Surrogate-model predictions for materials that may not exist.

When Zn4Ni2H11N3O3 (Pm) is calculated with ML-r2SCAN+rVV10, the V/N is 9.50 Å3/atom.